About these data: all values are estimated by a machine-learned model of the named method and are neither calculated nor measured. Some random noise has been added.

For Sb on a host lattice site at the interface of TaMoN on Si(001) (remark: an idealized interface), ML-predicted r2SCAN meta-GGA gives the interfacial segregation energy (energy at the preferred interface site, taking the semiconductor interior as zero) as -1.11 eV.
For S occupying one Ge site sitting between the Ca₂In (relaxed from COD 7222694) film and the Ge(110) surface (remark: an idealized interface), we find the ML-predicted r2SCAN meta-GGA minimum segregation energy (interface minus semiconductor interior, at the most favourable site) to be -3.9 eV.
For the bulk-to-interface segregation energy for substitutional Al on the Si site at the WGe₂ (MoSi2 type)/Si(110) interface (remark: an idealized interface), the ML-predicted r2SCAN meta-GGA value is -1.0 eV.
The ML-predicted r2SCAN meta-GGA result for the segregation energy per dopant atom of a substitutional Sb atom where RhSi meets Si(001) (remark: an idealized interface) is -1.0 eV.
